# Approximate values from a learned model for known or invented materials

At the ML-r2SCAN level, monoclinic Sr(P<sub>3</sub>)Br in No. 11 shows a vibrational free energy at 1000 K of -377 meV/atom.

At the ML-r2SCAN level, cubic YAgSn in No. 216 shows a vibrational free energy at 1000 K of -470 meV/atom.

According to ML-r2SCAN, monoclinic LiIrF<sub>5</sub> in No. 15 has a vibrational free energy at 1000 K of -266 meV/atom.

At the ML-r2SCAN level, Mg2RuO4 in P4122 shows a vibrational free energy at 1000 K of -170 meV/atom.

According to ML-r2SCAN, orthorhombic Fe<sub>2</sub>GeSe<sub>4</sub> in No. 62 has a vibrational free energy at 1000 K of -430 meV/atom.

At the ML-r²SCAN+rVV10 level, cubic francium hydride in No. 225 shows a vibrational free energy at 1000 K of -401 meV/atom.

At the ML-r2SCAN level, orthorhombic La<sub>3</sub>Cu<sub>4</sub>As<sub>4</sub> in No. 71 shows a vibrational free energy at 1000 K of -453 meV/atom.

At the ML-r2SCAN level, tetragonal Mg<sub>2</sub>TeO in No. 115 shows a vibrational free energy at 1000 K of -314 meV/atom.

At the ML-r²SCAN+U level, tetragonal Mg<sub>2</sub>CoSi<sub>2</sub>O<sub>7</sub> in No. 113 shows a vibrational free energy at 1000 K of -153 meV/atom.

According to ML-r²SCAN+rVV10, BaSr2Te3 in P-3m1 has a vibrational free energy at 1000 K of -537 meV/atom.

According to ML-r2SCAN, trigonal CaMg<sub>2</sub>P<sub>2</sub> in No. 164 has a vibrational free energy at 1000 K of -299 meV/atom.

According to ML-r²SCAN+rVV10, tetragonal NH<sub>4</sub>MnO<sub>4</sub> in No. 88 has a vibrational free energy at 1000 K of -29 meV/atom.